Surrogate-model predictions

Compound, Space group, System, Method, Remark, Result
4H-SiC, P63mc, Ge on Si's site next to La on C's site, estimated DFT-HSE06, -, "pair binding energy ((Ge_Si–La_C)•• from Ge_Si× + La_C••, > 0 is attractive) 0.34 eV"
theta-Al2O3, C2/m, Sc on Al's site next to interstitial Li, ML-estimated DFT-HSE06, -, "pair binding energy ((Sc_Al–Liᵢ)′ from Sc_Al× + Liᵢ′, > 0 is attractive) 0.82 eV"
m-zirconium oxide, -, As–Al defect pair (AsO–AlZr), ML-DFT-HSE06, shallow levels aren't counted, (4+/2+) CTL above the VBM 2.15 eV
hexagonal gallium(III) nitride, -, Si–K defect pair (SiGa–KGa), surrogate DFT-HSE06, -, "pair binding energy ((K_Ga–Si_Ga)′ from K_Ga′′ + Si_Ga•, > 0 is attractive) 1.21 eV"
h-boron nitride, -, Li–H defect pair (Liᵢ–Hᵢ), estimated DFT-HSE06, shallow levels aren't counted, (2+/0) CTL above the VBM 1.53 eV
tetragonal strontium titanium oxide, #140, "Zr diffusing interstitially, q = +2", ML-estimated DFT-r2SCAN, -, migration barrier 1.77 eV
CuAu-type In₀.₅Ga₀.₅As, -, "Zn–Al defect pair (ZnIn–AlGa), alloy in an ordered configuration", estimated DFT-HSE06, -, "pair binding energy ((Al_Ga–Zn_In)′ from Al_Ga× + Zn_In′, > 0 is attractive) -0.02 eV"
tetragonal germanium oxide, -, Cu–F defect pair (Cuᵢ–F_O), ML-estimated DFT-HSE06, -, "pair binding energy (Fermi level at the valence band maximum, > 0 is attractive) -0.85 eV"
ZB gallium(III) arsenide, -, vacancy–Mn defect pair (VAs–MnGa), ML-DFT-HSE06, shallow levels aren't counted, (1-/2-) CTL above the VBM 1.11 eV
diamond-cubic germanium, -, C–vacancy defect pair (Cᵢ–V_Ge), ML-estimated DFT-HSE06, shallow levels aren't counted, (1-/2-) CTL above the VBM 0.52 eV
zinc-blende SiGe, F-43m, "interstitial F next to interstitial O, an ordered alloy", surrogate DFT-HSE06, -, "pair binding energy ((Fᵢ–Oᵢ)• from Fᵢ• + Oᵢ×, > 0 is attractive) 0.53 eV"
α-quartz silicon dioxide, #154, F–Ca defect pair (FO–CaSi), ML-DFT-HSE06, shallow levels aren't counted, (1-/3-) CTL above the VBM 7.48 eV
rutile titania, #136, vacancy–In defect pair (VO–InTi), estimated DFT-HSE06, shallow levels aren't counted, (1+/0) CTL above the VBM 3.02 eV
zincblende zinc telluride, #216, "As diffusing interstitially, q = +2", estimated DFT-r2SCAN, -, migration barrier 0.58 eV
baddeleyite-type hafnium dioxide, -, N–Si defect pair (Nᵢ–Si_O), ML-estimated DFT-HSE06, shallow levels aren't counted, (1-/3-) CTL above the VBM 4.21 eV
beta-silicon nitride, #176, Li–H defect pair (Liᵢ–Hᵢ), surrogate DFT-HSE06, shallow levels aren't counted, (0/2-) CTL above the VBM 5.43 eV
bixbyite indium sesquioxide, #206, "vacancy-assisted diffusion of substitutional Ta on In sites, q = -3", estimated DFT-HSE06, -, migration barrier 2.97 eV
A-lanthanum(III) oxide, -, Si–P defect pair (SiLa–PLa), surrogate DFT-HSE06, -, "pair binding energy ((P_La–Si_La)′ from P_La′′ + Si_La•, > 0 is attractive) 0.85 eV"
monoclinic gallia, -, N–Cu defect pair (NO–CuGa), surrogate DFT-HSE06, shallow levels aren't counted, (3+/2+) CTL above the VBM 1.2 eV
wurtzite aluminum nitride, -, Hf–Fe defect pair (HfAl–FeAl), ML-predicted DFT-HSE06, shallow levels aren't counted, (1-/2-) CTL above the VBM 5.57 eV
3C-gallium(III) phosphide, -, Fe–Fe defect pair (Feᵢ–Fe_Ga), ML-predicted DFT-HSE06, -, "pair binding energy ((Fe_Ga–Feᵢ)′ from Fe_Ga′ + Feᵢ×, > 0 is attractive) 0.37 eV"
wurtzite ZnO, P63mc, Fe on Zn's site next to Na on Zn's site, ML-predicted DFT-HSE06, -, "pair binding energy ((Fe_Zn–Na_Zn)× from Fe_Zn• + Na_Zn′, > 0 is attractive) 0.63 eV"
cubic carbon (C), #227, H–Co defect pair (Hᵢ–Coᵢ), estimated DFT-HSE06, -, "pair binding energy ((Coᵢ–Hᵢ)• from Coᵢ• + Hᵢ×, > 0 is attractive) 0.78 eV"
diamond cubic silicon, #227, Cu–Se defect pair (Cuᵢ–Se_Si), ML-estimated DFT-HSE06, -, "pair binding energy ((Se_Si–Cuᵢ)• from Se_Si× + Cuᵢ•, > 0 is attractive) 0.64 eV"